## PbPuV2O8 (Cc)
ML-DFT (r2SCAN) results
cohesive energy (E_coh): 5.79 eV atom⁻¹

## Ca4Pt3O9 (P-1)
ML-DFT (r2SCAN) results
cohesive energy (E_coh): 5.16 eV atom⁻¹